Approximate values from a learned model for possibly hypothetical materials

When a substitutional iron impurity at the gallium site in orthorhombic GaAlN2 (space group Pmc21) is calculated with ML-HSE06 (remark: further charges may be stable), the transition level above valence band (0/-1) is 3.2 eV. When Gd vacancy in CsGdMnTe3 (space group Cmcm) is calculated with ML-r2SCAN+rVV10 with HSE06 band edges (remark: further charges may be stable), the transition level above valence band (0/-1) is 0.5 eV. When a substitutional carbon impurity at the selenium site in monoclinic Ga2MgSiSeS3 (space group Cm) is calculated with ML-DD-RSH-CAM (remark: further charges may be stable), the transition level above valence band (0/-1) is 1.0 eV. When a substitutional nitrogen impurity at the sulfur site in orthorhombic CuAlSeS (space group I212121) is calculated with ML-r2SCAN with HSE06 band edges (remark: further charges may be stable), the transition level above valence band (0/-1) is 0.7 eV. When a substitutional cobalt impurity at the magnesium site in rhombohedral Ba2MgC6O6N6 (space group R-3) is calculated with ML-DD-RSH-CAM (remark: further charges may be stable), the transition level above valence band (0/-1) is 6.0 eV. We ran ML-r2SCAN with HSE06 band edges on the oxygen vacancy in monoclinic Ag2Ga2O3S (space group C2) (remark: further charges may be stable) and found that its transition level above valence band (0/-1) is 1.9 eV. We ran ML-HSE06 on Se on Ga's site in Ga2SiSe (space group I-42d) (remark: further charges may be stable) and found that its transition level above valence band (0/-1) is 0.6 eV. When the potassium vacancy in orthorhombic K2LiGaSb2 (space group Ibam) is calculated with ML-HSE06 (remark: further charges may be stable), the transition level above valence band (0/-1) is 0.0 eV. When a substitutional manganese impurity at the molybdenum site in orthorhombic gallium(III) molybdate (space group Pbcn) is calculated with ML-DD-RSH-CAM (remark: further charges may be stable), the transition level above valence band (0/-1) is 3.3 eV. When a substitutional cobalt impurity at the vanadium site in monoclinic V2O3(SeO3)2 (space group P21/c) is calculated with ML-DD-RSH-CAM (remark: further charges may be stable), the transition level above valence band (0/-1) is 1.5 eV. When a substitutional lithium impurity at the magnesium site in trigonal CaMg2Sb2 (space group P-3m1) is calculated with ML-r2SCAN+rVV10 with HSE06 band edges (remark: further charges may be stable), the transition level above valence band (0/-1) is 0.0 eV. We ran ML-HSE06 on Al vacancy in In4Al3P7 (space group P4/mmm) (remark: further charges may be stable) and found that its transition level above valence band (0/-1) is 0.7 eV. We ran ML-DD-RSH-CAM on a substitutional zirconium impurity at the aluminum site in cubic aluminium nitride (space group F-43m) (remark: further charges may be stable) and found that its transition level above valence band (0/-1) is 5.5 eV. When the lanthanum vacancy in tetragonal K2La4O4Te3 (space group I4/mmm) is calculated with ML-DD-RSH-CAM (remark: further charges may be stable), the transition level above valence band (0/-1) is 0.5 eV. When a substitutional germanium impurity at the zinc site in monoclinic Ag4ZnZr2S7 (space group Cc) is calculated with ML-HSE06 (remark: further charges may be stable), the transition level above valence band (0/-1) is 1.8 eV. We ran ML-DD-RSH-CAM on a substitutional chlorine impurity at the sulfur site in tetragonal AgZn2AlS4 (space group I-42m) (remark: further charges may be stable) and found that its transition level above valence band (0/-1) is 3.7 eV. We ran ML-r2SCAN+rVV10 with HSE06 band edges on a substitutional germanium impurity at the titanium site in monoclinic TiSnO3 (space group P21/m) (remark: further charges may be stable) and found that its transition level above valence band (0/-1) is 2.4 eV. When a substitutional cerium impurity at the zirconium site in tetragonal zirconium(IV) silicate (space group I41/a) is calculated with ML-r2SCAN with HSE06 band edges (remark: further charges may be stable), the transition level above valence band (0/-1) is 3.6 eV. We ran ML-r2SCAN+rVV10 with HSE06 band edges on a substitutional gold impurity at the lanthanum site in orthorhombic La3SbS6 (space group Cmc21) (remark: further charges may be stable) and found that its transition level above valence band (0/-1) is 0.6 eV. When a substitutional tin impurity at the arsenic site in monoclinic B15AsSe16 (space group Cm) is calculated with ML-DD-RSH-CAM (remark: further charges may be stable), the transition level above valence band (0/-1) is 1.0 eV. When a substitutional iron impurity at the zinc site in monoclinic Zn2Ge2AsP3 (space group C2) is calculated with ML-r2SCAN with HSE06 band edges (remark: further charges may be stable), the transition level above valence band (0/-1) is 1.1 eV. We ran ML-r2SCAN with HSE06 band edges on a substitutional lutetium impurity at the cerium site in cubic Ce2Ge2O7 (space group Fd-3m) (remark: further charges may be stable) and found that its transition level above valence band (0/-1) is 1.5 eV. When a substitutional nitrogen impurity at the tellurium site in rhombohedral Bi3SbTe6 (space group R-3m) is calculated with ML-r2SCAN+rVV10 with HSE06 band edges (remark: further charges may be stable), the transition level above valence band (0/-1) is 0.0 eV. We ran ML-r2SCAN with HSE06 band edges on a native arsenic interstitial in orthorhombic Al5In4Ga2As11 (space group Iba2) (remark: further charges may be stable) and found that its transition level above valence band (0/-1) is 0.9 eV.